Estimated by a model fitted to DFT

## cubic sodium sulfide (111)/trigonal SrMg2Sb2(0001)
estimated r²SCAN+rVV10 results
work of interfacial separation: 1 J/m2

## cubic LiZn(111)/tetragonal TiGa3(112)
estimated r²SCAN+rVV10 results
work of interfacial separation: 1.6 J/m2

## cubic molybdenum(111)/hexagonal zinc sulfide (0001)B
estimated r²SCAN+rVV10 results
remark: this method failed a lab check: work of separation
work of interfacial separation: 2.3 J/m2

## cubic neodymium monotelluride (100)/cubic lanthanum(100)
estimated r²SCAN+rVV10 results
work of interfacial separation: 1.3 J/m2